Machine-learning estimates, not calculations

| compound | case | functional | result |
|---|---|---|---|
| rutile SnO2 | F_i defect immediately neighbouring B at a site normally held by Sn | ML-HSE06 | binding energy of the pair in charge state +2 1.2 eV |
| α-quartz SiO2 | Mg_Si-V_Si complex | surrogate HSE06 | energy released by the reaction Mg_Si(-2) + v_Si(-2) → Mg_Si–v_Si(-4) -1.12 eV |
| rock-salt MgO | nearest-neighbour pair of substitutional Hf on the Mg site and the La-on-Mg substitution | estimated HSE06 | complex binding energy for total charge +3 -0.8 eV |
| wurtzite AlN | Fe on Al's site next to Y on Al's site | ML-predicted HSE06 | binding energy (positive if they attract) (Fermi level at the valence band's top) 0.12 eV |